Machine-learning estimates, not calculations

{"compound": "monoclinic HfO2", "space_group": "P21/c", "system": "Te_O-Na_i pair", "method": "ML-HSE06", "binding energy in the neutral charge state [eV]": 0.48}
{"compound": "3C-SiC", "space_group": "F-43m", "system": "cobalt atom at an interstitial site beside a chlorine interstitial", "method": "ML-predicted HSE06", "remark": "shallow levels aren't counted", "charge transition level (+3/+2) below the conduction band minimum [eV]": 2.17}
{"compound": "Al2O3", "space_group": "C2/m", "system": "Ta(i)^+5, θ-phase", "method": "estimated r2SCAN", "migration enthalpy [eV]": 2.49}